Values estimated by a neural network (not simulated directly).

(001) monoclinic Sc3Bi2O5Br5 surface (No. 11) by ML-r2SCAN → VBM depth below vacuum 7.39 eV
(110) tetragonal InAlSe2 surface (No. 140) by ML-r²SCAN+rVV10 → VBM depth below vacuum 4.90 eV
(012) triclinic GdHf6TaO16 surface (No. 1) by ML-r²SCAN+rVV10 → VBM depth below vacuum 6.71 eV
(111) triclinic MgGe4V8O16F8 surface (No. 1) by ML-r²SCAN+U+rVV10 → VBM depth below vacuum 5.24 eV
LiInO2 (R-3m), (0001) surface by ML-r2SCAN → VBM depth below vacuum 4.86 eV
(10-1) monoclinic BaPtV2O8 surface (No. 12) by ML-r2SCAN → VBM depth below vacuum 6.86 eV
(010) triclinic FeO(OH)·H2O surface (No. 1) by ML-r2SCAN → VBM depth below vacuum 5.32 eV
Ga8Si3C9 (R-3), (2-1-16) surface by ML-r2SCAN → VBM depth below vacuum 4.38 eV
Tl2Ti4O9 (P-3c1), (10-12) surface by ML-r²SCAN+rVV10 → VBM depth below vacuum 5.89 eV
(013) orthorhombic Sm2SnO5 surface (No. 62) by ML-r2SCAN (remark: 4f levels left out) → VBM depth below vacuum 6.06 eV
K2(NO2)(NO3) (P-1), (101) surface by ML-r2SCAN → VBM depth below vacuum 5.39 eV
(011) orthorhombic Ag2ZnIn2S5 surface (No. 20) by ML-r2SCAN → VBM depth below vacuum 6.04 eV